compound  symmetry  method  result
BAlN2  I-42d  ML-HSE06  electronic part of the relative permittivity (εel) 4.5
PbIn2Se4  P-42m, no. 111  ML-r2SCAN  ε_elec from r2SCAN 8.0
In6IrO12  R-3, no. 148  ML-r2SCAN and r2SCAN+rVV10  electronic part of the relative permittivity (εel) 6.3
RbNa2VO4  P2_1/m, no. 11  ML-r2SCAN and HSE06  electronic part of the relative permittivity (εel) 2.7
GdSbO4  C2/c, no. 15  ML-HSE06  electronic part of the relative permittivity (εel) 3.9
Ca2HfO4  Pbam  ML-r2SCAN  ε_elec from r2SCAN 3.7
AlClF4  Pnma, no. 62  ML-r2SCAN  ε_elec from r2SCAN 2.2
Ba2YHO3  P4/nmm, no. 129  ML-HSE06  electronic part of the relative permittivity (εel) 3.7
Mg2ZrSnO6  R3, no. 146  ML-r2SCAN  electronic part of the relative permittivity (εel) 3.8
Hf2GeSiO8  P-1, no. 2  ML-HSE06, on the structure from r2SCAN  high-frequency dielectric constant (HSE06) 3.9
Mn4AsP3O14  Amm2, no. 38  ML-PBEsol+U  electronic part of the relative permittivity (εel) 3.3
W(H2PO4)2·H2O  P-1  ML-HSE06  electronic part of the relative permittivity (εel) 2.7
Li2Mn5F12  P2_1/c, no. 14  ML-r2SCAN+U+rVV10 and HSE06  electronic part of the relative permittivity (εel) 2.2
GaTh3N5  P4/ncc, no. 130  ML-r2SCANh  electronic part of the relative permittivity (εel) 7.4
SrS3F9  P2_1, no. 4  ML-r2SCAN  electronic part of the relative permittivity (εel) 2.4
BaCuTe2O6  P-3m1, no. 164  ML-r2SCAN  ε_elec from r2SCAN 3.9
K8Zr16CrSb7Se48  P-1, no. 2  ML-HSE06  electronic part of the relative permittivity (εel) 7.7
InZr3F15  R-3c, no. 167  ML-r2SCAN  electronic part of the relative permittivity (εel) 2.6
Na3InPdF8  P3, no. 143  ML-HSE06  electronic part of the relative permittivity (εel) 2.2
Bi2Te3  Pnma  ML-r2SCAN  ε_elec from r2SCAN 21
YCoF6  C2, no. 5  ML-HSE06  electronic part of the relative permittivity (εel) 2.3
Al2SeS3  P-1, no. 2  ML-HSE06  electronic part of the relative permittivity (εel) 5.7
MgSi8O16  Ima2  ML-PBEsol+U  electronic part of the relative permittivity (εel) 2.3
CsLiS  P4/nmm, no. 129  ML-HSE06  electronic part of the relative permittivity (εel) 3.7
SbAlHfO5  Cmc21  ML-HSE06  electronic part of the relative permittivity (εel) 4.0
Mn3O5(OH)  Cm, no. 8  ML-r2SCAN+U and HSE06  electronic part of the relative permittivity (εel) 5.8
Pu8Tc7RuF56  P2_12_12_1, no. 19  ML-HSE06  electronic part of the relative permittivity (εel) 2.8
KMgAsO4  Pna21  ML-r2SCAN  electronic part of the relative permittivity (εel) 2.4
Cu2ZnZrS4  I-42m, no. 121  ML-HSE06  electronic part of the relative permittivity (εel) 6.6
silver gallium oxide  R-3m, no. 166  ML-HSE06  electronic part of the relative permittivity (εel) 5.0
sodium nitrite  P3_121, no. 152  ML-r2SCAN  ε_elec from r2SCAN 2.3
PdAu2O6  P-1, no. 2  ML-r2SCAN and r2SCAN+rVV10  electronic part of the relative permittivity (εel) 10